Estimates for ideal, clean interfaces

| Crystal | Theory | Remark | W_sep [J m-2] |
|---|---|---|---|
| Im-3m Ir3Ge7(100) on Fm-3m LiBr(100) | ML-r2SCAN+rVV10 | this method failed a lab check: work of separation | 0.33 |
| AuZn (111) [Pm-3m]/Sb (0001) [R-3m] interface | ML-r2SCAN+rVV10 | - | 1.07 |
| Ru (0001) [P6_3/mmc]/YPtSb (110) [F-43m] interface | ML-r2SCAN+rVV10 | this method failed a lab check: work of separation | 3.03 |
| KH (100) [Fm-3m]/ZnS (10-10) [P6_3mc] [4H polytype] interface | ML-r2SCAN+rVV10 | - | 0.81 |
| CdS (0001)A [P6_3mc]/Ge (111) [Fd-3m] interface | ML-r2SCAN+rVV10 | - | 1.13 |
| YGa2 (11-20) [P6/mmm]/TaVO5 (010) [Pnma] interface | ML-r2SCAN+rVV10 | this method failed a lab check: work of separation | 1.51 |
| RbPrSe2 (0001) [R-3m]/Tm2O2S (0001) [P-3m1] interface | ML-r2SCAN+rVV10 | - | 0.32 |
| Ta2GaC (0001) [P6_3/mmc]/Na2S (111) [Fm-3m] interface | ML-r2SCAN+rVV10 | this method failed a lab check: work of separation | 0.95 |
| SiC2N4 (110) [Pn-3m]/AgInTe2 (110) [I-42d] interface | ML-r2SCAN+rVV10 | - | 0.29 |
| R-3 CaPdF6(01-12) on Fm-3m Rb2Se(111) | ML-r2SCAN+rVV10 | - | 0.94 |
| Ru (0001) [P6_3/mmc]/CaGeN2 (101) [I-42d] interface | ML-r2SCAN+rVV10 | this method failed a lab check: work of separation | 2.33 |
| LiTl (111) [Pm-3m]/NbP (001) [I4_1md] interface | ML-r2SCAN+rVV10 | - | 2.41 |
| TiB2 (0001) [P6/mmm]/TiGe2 (010) [Fddd] interface | ML-r2SCAN+rVV10 | - | 4.45 |
| Ru5Si3 (010) [Pbam]/BiOF (001) [P4/nmm] interface | ML-r2SCAN+rVV10 | this method failed a lab check: work of separation | 0.91 |
| MoO2 (100) [P2_1/c]/ScPO4 (110) [I4_1/amd] interface | ML-r2SCAN+rVV10 | this method failed a lab check: work of separation | 1.3 |
| YP (100) [Fm-3m]/TaAs2 (10-1) [C2/m] interface | ML-r2SCAN+rVV10 | - | 0.83 |
| Pt (001) on a ZrSiO4 (101) substrate | ML-r2SCAN+rVV10 | this method failed a lab check: a work of adhesion's change between two substrates | 1.51 |
| WC (10-10) [P-6m2]/TiAlN2 (110) [P4/mmm] [rock salt (100)] interface | ML-r2SCAN+rVV10 | - | 3.28 |
| Au (001) on a polar orthorhombic hafnia-structured ZrO2 (100) substrate | ML-r2SCAN+rVV10 | this method failed a lab check: a work of adhesion's change between two substrates | 0.7 |
| TaSi2 (0001) [P6_422]/InP (111)A [F-43m] interface | ML-r2SCAN+rVV10 | this method failed a lab check: work of separation | 1.91 |
| TaN (10-10) [P-6m2]/Ge (100) [Fd-3m] interface | ML-r2SCAN+rVV10 | this method failed a lab check: work of separation | 1.6 |
| Pnma MoO3(100) on P-3m1 CaZn2P2(10-11) | ML-r2SCAN+rVV10 | - | 0.79 |
| CsS (101) [Immm]/RbTbSe2 (10-14) [R-3m] interface | ML-r2SCAN+rVV10 | - | 0.38 |
| Cu2GeS3 (010) [Cc]/CdS (110) [F-43m] interface | ML-r2SCAN+rVV10 | - | 0.46 |